crystal	theory	unrelaxed work of separation [J/m²]
BiOI monolayer in contact with TaS2	ML-r²SCAN+rVV10	0.25
SnSe monolayer in contact with Ag (100)	ML-r²SCAN+rVV10	0.89